Note: every value here is a machine-learned estimate of the named method's result; none was calculated or measured. Some random noise has been added.

Going by ML-predicted r2SCAN, the segregation energy (final minus initial energy as the dopant leaves the semiconductor interior for the best interface site) for Na at an interstitial site at the buried interface of Cr (bcc)-covered Si(001) (remark: an idealized interface) should be -1.3 eV.
Based on ML-predicted r2SCAN, the segregation energy (negative when the best interface site is more stable than a site inside the semiconductor) for Sb at a site normally held by Si at the plane of contact between Er and Si(001) (remark: an idealized interface) is estimated at -2.08 eV.
ML-predicted r2SCAN | an interface between Pd and Si(111) containing C occupying one Si site (remark: an idealized interface) | segregation energy | about -0.86 eV
Next is the Pt2Ge/Si(111) heterointerface hosting interstitial Hf (remark: an idealized interface), where ML-predicted r2SCAN puts the interfacial dopant segregation energy at -2.56 eV.
Q: What is the ML-predicted r2SCAN interface segregation energy for the Mn_i defect at the interface that Si(001) forms with amorphous Al0.6Ti0.4O1.7 (remark: an idealized interface; a learned potential made the glass)? A: 0.17 eV.
According to ML-predicted r2SCAN, the interface segregation energy (referenced to the dopant inside the semiconductor, negative if the best interface site attracts it) for Al on Si(110) with substitutional Sb on the Si site at the interface (remark: an idealized interface) equals -1.2 eV.
For the segregation energy (negative when the best interface site is more stable than a site inside the semiconductor) for an interstitial Ru atom at the buried interface of Ta3Sn-covered Si(111) (remark: an idealized interface), the ML-predicted r2SCAN value is -2.6 eV.
